Estimates, from a fitted model

# ML-estimated band-gap energy [eV]; ML-estimated Debye temperature [K]; ML-estimated melting point [K]; ML-estimated volume per atom [Å³ per atom]
CuPd3O4: 0.91 312 1489 11.7
RbI2.97Br0.03 [Pnma]: 1.67 95.2 556 45
Hg3Te0.2AsSe3.8Br: 2.10 137 763 27
NaGaGe3S8: 3.12 255 951 23
NaAgCdS2 [P-3m1]: 2.05 232 1096 22
LiEuTe2: 1.05 174 1296 29
BaPO3: 6.63 325 1618 16.6
Eu0.45Gd0.05TaO3: 2.24 409 2108 12.9
SbPTeS2: 1.44 182 712 27
Cs2PbF4Br2: 3.06 122 667 28
Sr2Pr4CoCl2O8: 2.56 337 1899 16.3
SrAl2S4: 4.96 337 1545 23
Y4Fe(BS5)2: 1.60 337 1493 19.1
PbIrO2Br: 1.76 192 1226 18.0
NaSrB6H3O12: 5.28 451 904 10.2
Si2H2N3Cl: 6.36 473 835 12.7